Estimates, from a fitted model

Columns: ML-estimated volume per atom [Å³]; ML-estimated heat of formation [eV/atom]
GdLaRu₄ is 18.6 -0.19
CdNa₂O₈Te₂ is 12.7 -1.5
ClH₉OP₈S is 15.3 -0.22
PrMn5 is 16.5 -0.08
Ge₃Ta₅ is 16.5 -0.40
B₈O₁₃Sr is 10.3 -2.8
H5S2IO4 is 13.9 -0.8
Ba2CrBrO4 is 19.3 -2.7